Surrogate-model predictions

formula	case	functional	result
3C-SiC	C-vacancy-assisted migration of C-site Ta, neutral	ML-predicted HSE	migration barrier 4.76 eV
ferroelectric orthorhombic HfO2	Ba–Li complex (Ba_Hf–Li_i)	ML-HSE	binding energy (E_F at midgap, > 0 is attractive) 0.64 eV